Machine-learning estimates, not calculations

Within surrogate r²SCAN+rVV10, monoclinic MoO2(010) on orthorhombic AuSn4(010) is found to have an interface separation energy of 0.6 J/m². Within surrogate r²SCAN+rVV10, hexagonal Hf(10-10) on hexagonal ScTe(10-13) is found to have an interface separation energy of 2.3 J/m². cubic TiRu(100) on rhombohedral Ti8C5(01-12) was studied in surrogate r²SCAN+rVV10, where its interface separation energy equals 5.7 J/m². NaCl-type TbTe(100) on α-Ti3SiC2(0001) was studied in surrogate r²SCAN+rVV10, where its interface separation energy equals 2.3 J/m². tetragonal FePd(101) on tetragonal TiSb2(101) was studied in surrogate r²SCAN+rVV10, where its interface separation energy equals 2.4 J/m². Within surrogate r²SCAN+rVV10, Zr(0001) on MoB(110) (α-MoB structure) (remark: this method has passed no lab check, and failed one on pairs that react) is found to have a work of interfacial separation per unit area of 4.4 J/m². Within surrogate r²SCAN+rVV10, marcasite-type CuSe2(010) on monoclinic NbSb2(20-1) is found to have an interface separation energy of 0.7 J/m². Within surrogate r²SCAN+rVV10, cubic TaC(100) on orthorhombic BaZnOS(010) (remark: this method failed a lab check: work of separation) is found to have an interface separation energy of 0.7 J/m².